Values estimated by a neural network for possibly hypothetical materials

Formula; Theory; Remark; Electron barrier from the first layer into the second [eV]
β-AlGaO3/β-Al0.5In0.25Ga1.25O3 heterojunction, strained to β-Al0.75Ga1.25O3 (001); an ML model of a dielectric-dependent hybrid with spin–orbit coupling; this method failed a lab check; -0.80
LaAl0.75Ga0.25O3/NaNbO3 heterojunction, strained to PbSn0.5Ti0.5O3 (001); an ML model of a dielectric-dependent hybrid with spin–orbit coupling; this method failed a lab check; -2.34